formula	space group	theory	result
Al3SbTe2Se	Pca21	ML-r2SCAN+rVV10 and r2SCAN	electron polaron effective mass 0.39 m_0
ordered Sr₀.₆Ca₀.₄Al₀.₈In₁.₂Si₂	Imm2, no. 44	ML-r2SCAN	density of states at the Fermi level 0.21 per eV per atom
CaMn₂I₆	P2₁/c, no. 14	ML-r2SCAN+U+rVV10	net magnetization 0.00 μ_B/atom
TaNbCuO₆	P1, no. 1	ML-r2SCAN+U and HSE06	n_max − n_min 0.16